Properties predicted by machine learning (not simulated directly).

[ML-r2SCAN+rVV10] MgCa2PbBr8 (P2/m): energy separation between the two lowest conduction bands = 0.23 eV
[ML-r2SCAN+rVV10] triclinic PtC10N2H8I4 (No. 2): energy separation between the two lowest conduction bands = 0.68 eV
[ML-r2SCAN+rVV10] monoclinic YI2 (No. 11): energy separation between the two lowest conduction bands = 0.13 eV
[ML-r2SCAN+rVV10] monoclinic Bi4PbS7 (No. 8): energy separation between the two lowest conduction bands = 0.41 eV
[ML-r2SCAN+rVV10] triclinic OsAgSrF7 (No. 2): energy separation between the two lowest conduction bands = 0.05 eV
[ML-DFT (r2SCAN)] tetragonal CeSrNa2F8 (No. 119): energy separation between the two lowest conduction bands = 0.04 eV
[ML-DFT (r2SCAN)] orthorhombic Zr2WO12P2 (No. 60): energy separation between the two lowest conduction bands = 0.00 eV
[ML-r2SCAN+rVV10] cubic EuMgCs2Cl6 (No. 225): energy separation between the two lowest conduction bands = 0.42 eV
[ML-DFT (r2SCAN)] monoclinic Sb2O5 (No. 12): energy separation between the two lowest conduction bands = 3.67 eV
[ML-r2SCAN+rVV10] monoclinic C20H19Br (No. 7): energy separation between the two lowest conduction bands = 0.01 eV
[ML-DFT (r2SCAN)] rhombohedral NaNi2KF6 (No. 148): energy separation between the two lowest conduction bands = 0.08 eV
[ML-r2SCAN+rVV10] tetragonal Bi9AgSrSb4Se21 (No. 104): energy separation between the two lowest conduction bands = 0.06 eV
[ML-DFT (r2SCAN)] Nd3In2Ga3O12 (C2/c): energy separation between the two lowest conduction bands = 1.39 eV
[ML-r2SCAN+rVV10] orthorhombic Ra2SeTe (No. 31): energy separation between the two lowest conduction bands = 0.47 eV
[ML-r2SCAN+rVV10] rhombohedral Ru3Ta2Ge2 (No. 160): energy separation between the two lowest conduction bands = 0.62 eV
[ML-DFT (r2SCAN)] orthorhombic GaSm4SbS9 (No. 41): energy separation between the two lowest conduction bands = 0.01 eV